ML estimates for possibly hypothetical materials (not simulated directly)

With ML-r²SCAN, we obtain for H6IrMgNa (P4/nmm) a bulk modulus of 46.0 GPa.